In place of calculations or measurements, all entries below give a machine-learned model's estimate of what the named method would yield. Some random noise has been added.

According to ML-estimated DFT (r2SCAN), the relaxed work of separation (cost per unit area of detaching the film, with the impurity on the more favourable face) for the K(110)/MoC(10-11) (tungsten carbide type) interface after the addition of S impurities at 8.3e14 cm⁻² (remark: not checked against measurements) equals 1.35 J/m2.
The ML-estimated r2SCAN+rVV10 number for the relaxed work of separation of CuZn(110) in contact with GaN(10-10) (wurtzite type) across an interface containing an amount of Ti equivalent to 0.19 ML (remark: this method failed its lab check) is about 2.2 J/m2.
For reference, the ML-estimated r2SCAN+rVV10 relaxed work of separation (cost per unit area of detaching the film, with the impurity on the more favourable face) for Ir(001) on Pd2Si(0001) (Fe2P type) with 8.3 atoms of C per square nanometre trapped beneath the film (remark: this method has passed no lab check, and failed one on pairs that react) is 2.42 J/m2.
Question: For the Fe(110)/CaO(001) (rock salt type) junction incorporating Al at an areal density of 8.8 nm^-2 (remark: not checked against measurements), what is the relaxed film-substrate work of separation in ML-estimated DFT (r2SCAN)? Answer: 1.5 J/m2.
Checked the ML-estimated DFT (r2SCAN) film-substrate work of separation (including relaxation, with the impurity remaining on the surface where it is more stable) for the Mo(110)/Mo-terminated SrMoO3(001) (cubic perovskite type) stack with 14.3 atoms/nm² of F between the layers (remark: not checked against measurements) and got 1.1 J/m2.
In the case of Sr(001)/ZrC(001) (rock salt type) with a sheet density of 1.3e15 Cl atoms per cm² between film and substrate (remark: this method has passed no lab check, and failed one on pairs that react), the relaxed work of adhesion from ML-estimated r2SCAN+rVV10 is about 0.55 J/m2.
For an interface holding Zr at a coverage of 1 ML between W(110) and ZrC(001) (rock salt type) (remark: this method has passed no lab check, and failed one on pairs that react), the ML-estimated r2SCAN+rVV10 relaxed separation work (lower of the values for leaving the impurity on the film or on the substrate) is about 2.8 J/m2.
For an overlayer of Ba(110) on Zr-terminated ZrB2(0001) (aluminium diboride type) with an amount of Cl equivalent to 0.67 ML at the buried interface (remark: not checked against measurements), ML-estimated DFT (r2SCAN) gives the relaxed separation energy per unit area as 1.0 J/m2.
The predicted interfacial work of separation (both surfaces relaxed, impurity retained by the one that binds it more strongly) for Ag(001)/PtCoO2(01-12) (delafossite type) with Si at a dose of 9.3e14 cm^-2 between film and substrate (remark: not checked against measurements), using ML-estimated DFT (r2SCAN), is about 1.8 J/m2.
The ML-estimated DFT (r2SCAN) prediction for the relaxed work of separation (impurity left on the energetically preferred surface) of Ir(001) in contact with Bi2O3(010) (bismite type) across an interface containing C at 7.5 atoms per nm² (remark: not checked against measurements) is 0.4 J/m2.
For the Nb(110)/HfSi(210) (FeB type) interface after the addition of F impurities at 3.8e14 cm⁻² (remark: not checked against measurements), the work of separation (relaxed separated slabs minus the joined interface, per unit area, with the impurity on its preferred side) at the ML-estimated DFT (r2SCAN) level of theory is 2.2 J/m2.
With the ML-estimated r2SCAN+rVV10 functional, the relaxed adhesion energy (work per area to split the interface, minimized over which surface keeps the impurity) for W(110) deposited over H at an areal density of 9.9 nm^-2 on LaAlO3(10-14) (rhombohedral perovskite type) (remark: this method failed a lab check: a work of adhesion's change between two substrates) works out to 1.5 J/m2.
The ML-estimated DFT (r2SCAN) prediction for the interfacial work of separation (both surfaces relaxed, impurity retained by the one that binds it more strongly) of the interface between Pd(001) and Pd-terminated PdCoO2(0001) (delafossite type) containing a sheet density of 8.5e14 B atoms per cm² (remark: not checked against measurements) is about 4.0 J/m2.
Next is W(110) on V-terminated V3Si(001) (A15 type) with F at 6.9 atoms per nm² where the two meet (remark: not checked against measurements), where ML-estimated DFT (r2SCAN) puts the relaxed work of separation (cost per unit area of detaching the film, with the impurity on the more favourable face) at 1.4 J/m2.
For the interface between Cu(111) and Sc-terminated ScB2(0001) (aluminium diboride type) containing C at 0.71 monolayer coverage (remark: this method has passed no lab check, and failed one on pairs that react), the work of separation (relaxed separated slabs minus the joined interface, per unit area, with the impurity on its preferred side) at the ML-estimated r2SCAN+rVV10 level of theory is 2.4 J/m2.
According to ML-estimated DFT (r2SCAN), the film-substrate work of separation (including relaxation, with the impurity remaining on the surface where it is more stable) for the Ag(111)/MoB(112) (α-MoB type) boundary decorated with a sheet density of 1.2e15 S atoms per cm² (remark: not checked against measurements) equals about 0.48 J/m2.
Method: ML-estimated DFT (r2SCAN); property: relaxed separation work; structure: KCl(001) (rock salt type) coated with Au(111), with S at a coverage of 0.62 ML at the boundary (remark: not checked against measurements); value: 0.2 J/m2.
